Estimates, from a fitted model

# ML-estimated band gap [eV]; ML-estimated melting point [K]; ML-estimated enthalpy of formation from the elements [eV/at.]; ML-estimated static relative permittivity; ML-estimated heat conductivity [W/(m K)]
Rb0.4K0.6InS2 = 3.1 1179 -1.1 9.0 1.5
Ag1 Al1 S4 Si1 = 3.6 1177 -0.9 7.6 0.9
K₀.₉₉Na₀.₀₁InSnSe₄ = 2.0 931 -0.78 9.7 0.8
Bi0.97Fe0.03SbO4 (C2/c) = 2.9 1456 -1.5 19.6 3.7
Te₀.₉₇S₀.₀₃ = 0.40 667 -0.02 40.4 1.5
Li₁.₈₃Na₁.₁₇SmSb₂ = 0.61 1308 -0.9 20.3 1.7
C1 S1 Sn2 = 1.0 935 -0.03 19.1 11
Bi0.4Fe1.6O3 = 2.0 1526 -1.6 19.7 4.0
Cs3 Se18 Ta5 Zr2 = 0.9 1359 -1.1 29.9 0.62
NaLiZn₀.₉₅Hg₀.₀₅S₂ = 3.2 1196 -1.2 10.6 1.9
Rb2 Sb8 Se3 = 1.1 742 -0.37 23.3 0.8
Rb2TaCuS2O2 (Fddd) = 3.0 1083 -1.8 7.7 1.0
Ga4 Rb2 S14 Sn2 Zn3 = 3.0 1187 -1.0 9.0 1.2
B3 Bi2 H1 Se8 = 1.4 800 -0.25 20.7 0.9
S3 Tl2 = 1.7 663 -0.24 23.8 0.74
Ba0.05Ca0.95O = 6.6 2791 -3.3 13.1 10
In₁.₂₂Pt₀.₇₈O₃.₀₅₇ = 1.5 1676 -1.4 14.1 6.6
B6 N1 Si1 = 2.6 2029 -0.32 8.7 37
Ho2SnBr6O = 3.3 850 -2.1 13.6 0.53
Fe₀.₀₈₄Cd₀.₃₃₆Ti₂S₄ = 0.44 1473 -1.4 22.0 1.6
B2 Hg1 S4 = 2.9 879 -0.42 10.3 2.2
Na₂Mg₀.₈Cu₀.₂Cl₄ = 3.7 798 -2.0 5.8 1.4
H₁₂BiSe₂C₅I₃ = 1.8 487 -0.02 5.7 1.6
Zn₀.₃Cd₀.₇Rh₂O₄ (Fd-3m) = 1.9 1796 -1.1 10.7 7.4